Estimates, from a fitted model

For each compound: ML-estimated energy gap [eV]; ML-estimated formation enthalpy [eV atom⁻¹]; ML-estimated coefficient of thermal expansion [10⁻⁶/K]; ML-estimated melting point [kelvins]; ML-estimated Debye θ [kelvins]
Ca2FeRe0.2Cl0.8O6 | 2.06 -2.11 15.6 1277 396
Ag$_2$HgGeS$_4$ | 1.82 -0.30 5.5 1094 204
As$_2$Ba$_3$ | 0.85 -1.24 17.0 1597 175
LiY$_3$(ClTe$_2$)$_2$ | 1.65 -1.80 18.4 1384 203
CsBaPS$_4$ | 3.96 -1.46 22.5 1181 180
Zn$_3$Se$_3$O$_{10}$ | 4.75 -1.26 14.7 905 364
CsBi | 0.21 -0.49 33.4 841 98.6
Mn$_{0.25}$Cd$_{0.75}$ZnTe$_2$ | 1.95 -0.52 7.4 1164 180
Y3RhO6 | 2.40 -3.19 8.8 2278 470
Er$_2$CuO$_4$ | 1.67 -3.05 11.9 2022 373
CsLaSb$_4$Se$_5$S$_3$ | 1.36 -0.76 17.4 994 178
Na4TiTe4 | 1.63 -0.95 25.3 882 146
NbO3Tl | 2.74 -2.29 8.4 1288 298
RbBaF3 | 9.91 -3.64 22.9 1299 245
Cs₂AgTb₀.₉Sb₀.₁Br₆ | 3.41 -1.80 27.5 945 138
KAgAs$_2$O$_6$ | 3.15 -1.45 14.5 1002 319
BH$_2$NO$_5$ | 4.84 -1.05 29.5 416 352
TlMn$_3$As$_2$S$_8$ | 1.77 -0.58 13.0 1022 246
KSmP2Se6 (space group P21/c) | 2.01 -0.96 19.6 1044 177
Cs0.99K0.01Au | 2.42 -0.33 35.2 833 109
Li$_2$ZnTe$_2$ | 2.53 -0.89 20.7 1148 218
Sr$_2$GaSbO$_6$ | 4.03 -2.61 9.9 2026 515
SnIr$_2$O$_5$ | 1.58 -1.11 5.8 1787 355
Ge(IO$_3$)$_2$ | 3.89 -0.83 20.1 792 261
Na$_2$Cd$_3$(SeO$_3$)$_4$ | 4.75 -1.30 19.7 950 285
Rb2Ta4O11 (space group R-3c) | 3.90 -2.97 7.4 1912 348
Rb$_2$Pd$_{0.99}$I$_6$O$_{0.01}$ | 1.04 -0.86 42.2 638 106
Na$_3$ZnH$_5$ | 4.57 -0.24 37.6 634 415
Zn(NO$_3$)$_2$ | 4.50 -0.63 26.1 555 280
BaNaCr$_2$InO$_9$ | 2.31 -2.13 14.8 1222 316
Na$_3$Ag$_8$Sb$_3$TeS$_9$ | 1.70 -0.41 22.1 856 167
Ba$_2$Sb$_2$O$_7$ | 3.83 -2.40 10.3 1830 439